Machine-learning estimates, not calculations

When W on Hf's site next to interstitial Be in monoclinic HfO2 (space group P21/c) is calculated with surrogate HSE06 (remark: shallow levels aren't counted), the thermodynamic -1/-2 level above the valence band is 5.23 eV. We ran estimated HSE06 on a complex of antimony replacing a zirconium atom and a hydrogen interstitial in monoclinic ZrO2 and found that its fixed-charge binding energy for Sb_Zr(+1) + H_i(+1) → Sb_Zr–H_i(+2) is -0.08 eV. We ran surrogate HSE06 on a S_Si substitution paired with antimony replacing a carbon atom in 4H-SiC (remark: shallow levels aren't counted) and found that its transition level above valence band (+1/0) is 3.04 eV. When Mo_i carrying total charge +4 in Al2O3 (space group R-3c) (corundum) is calculated with ML-estimated r2SCAN, the long-range migration barrier is 3.79 eV. We ran ML-HSE06 on the Sb-on-Ga substitution directly beside substitutional Al on the Ga site in β-Ga2O3 (remark: shallow levels aren't counted) and found that its transition level above valence band (+2/0) is 3.39 eV. We ran surrogate HSE06 on Y on Ga's site next to a vacancy of Ga in wurtzite GaN (remark: shallow levels aren't counted) and found that its -1/-2 level, VBM-referenced is 1.8 eV.